crystal & symmetry & theory & estimated band gap E$_{g}$ [eV] \\
\hline
Ca$_{7}$Mg$_{8}$Cd$_{3}$W$_{7}$O$_{46}$ & P2/m & ML-HSE06 & 2.76 \\
TaAs$_{3}$Se$_{9}$ & P3$_{1}$ & ML-HSE06 & 1.55 \\
Rb$_{8}$BaNi$_{5}$Te$_{10}$ & Cm & ML-HSE06 & 1.48 \\
Ag$_{2}$CrTe$_{4}$ & Imma & ML-HSE06 & 0.00 \\
Ga$_{2}$Se$_{5}$ & C2 & ML-HSE06 & 2.07 \\
NaCaScF$_{6}$ & P-31c & ML-HSE06 & 9.57 \\
BaMgNiBi$_{2}$O$_{6}$ & P6$_{3}$/mmc & ML-HSE06 & 3.00 \\
Sr2MnRuO6 & I4/m & ML-HSE06 & 0.35 \\
VMoReB$_{6}$ & R-3m & ML-HSE06 & 0.00 \\
UCd2Cs3S6 & C2/m & ML-HSE06 & 2.64 \\
LaGaTe3 & Pnma & ML-HSE06 & 0.58 \\
TcSn$_{15}$Ge$_{31}$Si$_{16}$S & P1 & ML-HSE06 & 0.52 \\
Ag$_{3}$TcO$_{5}$ & Cmcm & ML-HSE06 & 1.70 \\
K$_{2}$RbCa$_{4}$TlBi$_{4}$ & P4mm & ML-HSE06 & 0.65 \\
ordered Zn$_{2}$Ga$_{0.5}$Al$_{0.5}$AsS$_{2}$ & Pmm2 & ML-G0W0 with spin-orbit coupling & 2.43 \\
Li$_{3}$Mg$_{2}$SiBiO$_{8}$ & P1 & ML-HSE06 & 3.44 \\